Surrogate-model predictions

Formula; Method; Remark; Work of separation [J/m²]
film of tetragonal magnesium fluoride (101) on tetragonal hafnium oxide (100); ML-predicted r2SCAN+rVV10; -; 1.27
copper(111)/lithium tantalate (11−20) stack; ML-predicted r2SCAN+rVV10; this method failed a lab check: a work of adhesion's change between two substrates; 0.88
Pnma PtSi(100) on P4/mmm CuAu(101); ML-predicted r2SCAN+rVV10; -; 2.57
film of tetragonal NbPd3(112) on tetragonal lead titanate (100); ML-predicted r2SCAN+rVV10; this method failed a lab check: work of separation; 1.71